Machine-learning estimates, not calculations

## β-Ga2O3, F interstitial beside a N_O substitution
ML-HSE06 results
remark: shallow levels aren't counted
E_C − ε(-1/-2): 1.25 eV